Machine-learning estimates for real and hypothetical materials (not simulated directly).

Ba2AgPt4In3 (P-4m2) by ML-r2SCAN → highest plasma frequency 4.57 eV
monoclinic La8Co2Rh3 (C2) by ML-r2SCAN → highest plasma frequency 2.14 eV
rhombohedral Ti2HgSe2 (R-3m) by ML-r2SCAN+rVV10 → highest plasma frequency 3.24 eV
tetragonal YNi2In2 (I4/mmm) by ML-r2SCAN → highest plasma frequency 5.54 eV
La9Y4Al3BTe9 (Immm) by ML-r2SCAN+rVV10 → highest plasma frequency 2.27 eV
Sc3BiPO (R-3) by ML-r2SCAN+rVV10 → highest plasma frequency 2.54 eV
KMg5Ag3Pt2 (P4/mmm) by ML-r2SCAN → highest plasma frequency 5.97 eV
tetragonal BaGa2Sn6 (P4/mmm) by ML-r2SCAN → highest plasma frequency 6.19 eV